| crystal | symmetry | system | theory | remark | result |
|---|---|---|---|---|---|
| CsTeF₅ | Pnma, orthorhombic | - | ML-DFT (r2SCAN) | - | ε∞ (r2SCAN) 2.20 |
| C₂H₁₈N₁₈ | P1̄, triclinic | - | ML-r2SCAN+rVV10 | - | effective mass of electrons 9.2 m₀ |
| a-ZnGeGaInOx (Zn:Ge:Ga:In = 46:36:11:7) | - | - | ML-r2SCAN+rVV10 | a learned potential made the glass | formation energy E_f -1.72 eV/atom |
| In₃Si₂As₄ | C2/c, monoclinic | arsenic–silicon anti-site defect pair, charge: 0 | ML-r2SCAN+rVV10 | - | defect formation energy E_form of a closely spaced antisite pair 1.21 eV |
| SnPHO₃ homobilayer | - | - | ML-r2SCAN+rVV10 | this method failed a lab check | ideal work of separation 0.320 J/m² |
| HCr(SO₄)₂ | P3̄, trigonal | - | ML-r2SCAN+U and HSE06 | - | optical permittivity ε_opt 2.77 |
| InAs0.3125P0.6875/GaAs0.5Sb0.5 on GaAs0.3125Sb0.6875(001) | - | - | ML-HSE06 with spin–orbit coupling | this method failed a lab check | ΔEv (first layer relative to the second layer) -0.63 eV |
| a-Si-Ta-O-N (cation ratio Si:Ta = 82:18, N/(N+O) = 0.4) | - | - | an ML model of a learned potential | - | ρ 3.73 g cm⁻³ |